Ag2Al2OS3 (C2), neutral Ag vacancy, Ag-rich by ML-DFT-r2SCAN -> ΔE$_{f}$ 0.99 eV
tetragonal ZrMnSi (P4/nmm, tetragonal), neutral missing Mn atom (V$_{Mn}$), Mn-rich by ML-DFT-r2SCAN -> ΔE$_{f}$ 2.18 eV
orthorhombic Ti$_{3}$Cr$_{3}$Mo$_{2}$Pd$_{4}$ (Immm, orthorhombic), neutral missing Pd atom (V$_{Pd}$), Pd-rich by ML-DFT-r2SCAN -> ΔE$_{f}$ 2.15 eV
monoclinic Ba$_{2}$RuTaO$_{6}$ (P2$_{1}$/c, monoclinic), neutral missing O atom (V$_{O}$), O-rich by ML-DFT-r2SCAN -> ΔE$_{f}$ 4.85 eV
monoclinic AgBiW$_{2}$O$_{8}$ (C2/m, monoclinic), neutral missing O atom (V$_{O}$), O-rich by ML-DFT-r2SCAN -> ΔE$_{f}$ 4.08 eV
tetragonal SiRh$_{2}$Au$_{7}$ (I4/mmm, tetragonal), neutral missing Au atom (V$_{Au}$), Au-rich by ML-DFT-r2SCAN -> ΔE$_{f}$ 0.48 eV
orthorhombic Eu$_{3}$Bi$_{4}$S$_{9}$ (Pnma, orthorhombic), neutral missing Bi atom (V$_{Bi}$), Bi-rich by ML-r²SCAN+rVV10 -> ΔE$_{f}$ 0.68 eV
rhombohedral NiAuSe$_{2}$ (R-3m, rhombohedral), neutral missing Se atom (V$_{Se}$), Se-rich by ML-DFT-r2SCAN -> ΔE$_{f}$ 1.91 eV
tetragonal TiMn$_{2}$Rh (P4/mmm, tetragonal), neutral missing Ti atom (V$_{Ti}$), Ti-rich by ML-DFT-r2SCAN -> ΔE$_{f}$ 2.49 eV
orthorhombic BaMn$_{3}$V$_{4}$Si$_{32}$ (Aea2, orthorhombic), neutral missing Mn atom (Va$_{Mn}$), Mn-rich by ML-DFT-r2SCAN -> ΔE$_{f}$ 2.37 eV
orthorhombic Ti$_{3}$Ga (Pmmn, orthorhombic), neutral missing Ga atom (V$_{Ga}$), Ga-rich by ML-DFT-r2SCAN -> ΔE$_{f}$ 3.76 eV
rhombohedral Sr$_{3}$Ca$_{4}$Mg$_{4}$Sb$_{4}$Te$_{5}$ (R-3m, rhombohedral), neutral missing Te atom (V$_{Te}$), Te-rich by ML-r²SCAN+rVV10 -> ΔE$_{f}$ 4.74 eV
trigonal Co$_{2}$AlCu$_{2}$ (P-3m1, trigonal), neutral missing Co atom (V$_{Co}$), Co-rich by ML-DFT-r2SCAN -> ΔE$_{f}$ 1.03 eV
RaCd7Te8 (F-43m), neutral Te vacancy, Te-rich by ML-r²SCAN+rVV10 -> ΔE$_{f}$ 2.63 eV
trigonal V$_{3}$Cu$_{2}$Cd$_{2}$As$_{4}$ (P-3m1, trigonal), neutral missing Cd atom (Va$_{Cd}$), Cd-rich by ML-DFT-r2SCAN -> ΔE$_{f}$ 0.19 eV
orthorhombic HfCrAu (Cmcm, orthorhombic), neutral missing Cr atom (V$_{Cr}$), Cr-rich by ML-DFT-r2SCAN -> ΔE$_{f}$ 1.25 eV